Note: every value here is a machine-learned estimate of the named method's result; none was calculated or measured. Some random noise has been added.

For the Zn_Si substitutional defect paired with one Te atom in place of a host Si atom at nearest-neighbour distance in Si, the ML-estimated HSE06 neutral-pair binding energy (positive when the pair is more stable than its separate neutral parts) is 2.9 eV.
With ML-estimated HSE06, the neutral-state binding energy for an interstitial Mn atom next to Ni substituting for Si in SiGe, ordered as zinc blende (the real alloy is random) is 2.0 eV.
For Sn(100) bonded to PtSi(111) (MnP structure) with 2.3 N atoms per square nanometre in between (remark: this method has passed no lab check, and failed one on pairs that react), the relaxed adhesion energy (work per area to split the interface, minimized over which surface keeps the impurity) at the ML-estimated r2SCAN+rVV10 level of theory is 1.5 J/m2.
For the Ni_i defect added to the vacancy-centred Ga4V cluster in silicon, the neutral-interstitial binding energy expected from ML-estimated HSE06 is 1.55 eV.
In the ML-estimated r2SCAN description of a substitutional Ge atom located at the Si(001)/Nb3Ge boundary (remark: an idealized interface), the interfacial segregation energy is -0.01 eV.
Density functional theory with ML-estimated HSE06 puts the pairwise binding energy for a defect pair in GaN with Se on the N sublattice next to the Hf-on-Ga substitution (remark: all defects neutral) at 0.35 eV.
Property: binding energy (separated minus paired, all defects neutral); system: an interstitial Sc atom and one Ag atom in an interstitial position on neighbouring sites in BN (F-43m); ML-estimated HSE06 value: 2.5 eV.
